Estimates for ideal, clean interfaces

With surrogate r2SCAN+rVV10, we obtain for P6/mmm BaAg5(0001) on Cmcm SnSe(010) (remark: this method failed a lab check: work of separation) a work of separation of 0.93 J/m². With surrogate r2SCAN+rVV10, we obtain for P-31c Ti3O(0001) on Pm-3m HfRu(110) a work of separation of 4.51 J/m². With surrogate r2SCAN+rVV10, we obtain for R-3m As(0001) on Fm-3m ZrO2(111) (remark: this method failed a lab check: work of separation) a work of separation of 0.49 J/m². With surrogate r2SCAN+rVV10, we obtain for Ir<sub>2</sub>P(111) [Fm-3m] on top of Al<sub>5</sub>C<sub>3</sub>N(0001) [P6<sub>3</sub>/mmc] (remark: this method failed a lab check: work of separation) a work of separation of 1.69 J/m².